Estimates for ideal, clean interfaces

At the surrogate r2SCAN+rVV10 level, the monoclinic ZrSe₃(001)/tetragonal Si₃Ge(112) [diamond structure (110)] interface shows a work of separation of 0.7 J m⁻².

At the surrogate r2SCAN+rVV10 level, the A15 Nb₃Au(111)/hexagonal MoTe₂(0001) interface (remark: this method failed a lab check: work of separation) shows a work of separation of 1.4 J m⁻².

At the surrogate r2SCAN+rVV10 level, the orthorhombic Ba₂ZnBi₂(010)/CaFe2O4-type SrY₂O₄(001) interface shows a work of separation of 0.7 J m⁻².

At the surrogate r2SCAN+rVV10 level, the cubic CoGa(111)/cubic MgPd(111) interface shows a work of separation of 3.1 J m⁻².

At the surrogate r2SCAN+rVV10 level, the L12 Ni₃Si(100)/CaCu5-type YCo₅(0001) interface shows a work of separation of 4.4 J m⁻².

According to surrogate r2SCAN+rVV10, P63/mmc Tc(10-10) on F-43m GaP(100) (remark: this method failed a lab check: work of separation) has a work of separation of 3.3 J m⁻².

At the surrogate r2SCAN+rVV10 level, the PbFCl-type BaHBr(001)/ferroelectric orthorhombic HfO₂(100) interface shows a work of separation of 0.3 J m⁻².

According to surrogate r2SCAN+rVV10, the tetragonal TiAl(110)/cubic PbTe(100) interface (remark: this method failed a lab check: work of separation) has a work of separation of 1.4 J m⁻².

At the surrogate r2SCAN+rVV10 level, the interface between Zr(0001) and MoB₂(011̄2) (rhombohedral MoB₂ structure) (remark: this method has passed no lab check, and failed one on pairs that react) shows a work of separation of 4.8 J m⁻².

At the surrogate r2SCAN+rVV10 level, the interface between Rh(111) and Ta-terminated TaB₂(0001) (aluminium diboride structure) (remark: this method has passed no lab check, and failed one on pairs that react) shows a work of separation of 6.2 J m⁻².

According to surrogate r2SCAN+rVV10, the bcc Nb(110)/cubic RbBr(100) interface (remark: this method failed a lab check: work of separation) has a work of separation of 0.4 J m⁻².

According to surrogate r2SCAN+rVV10, the monoclinic TaTe₂(201̄)/hexagonal Mg(0001) interface has a work of separation of 0.7 J m⁻².

According to surrogate r2SCAN+rVV10, P-6m2 NbN(10-10) on Pnnm NiSb2(101) has a work of separation of 0.9 J m⁻².

According to surrogate r2SCAN+rVV10, the trigonal Mg₃Nb₆O₁₁(112̄0)/pyrochlore Ca₂Ta₂O₇(110) interface has a work of separation of 1.8 J m⁻².

At the surrogate r2SCAN+rVV10 level, the tetragonal TaMoN(001)/monoclinic HfTe₃(001) interface shows a work of separation of 1.4 J m⁻².

At the surrogate r2SCAN+rVV10 level, the tetragonal Hf₂Ge(101)/P-AuBr(001) interface (remark: this method failed a lab check: work of separation) shows a work of separation of 1.3 J m⁻².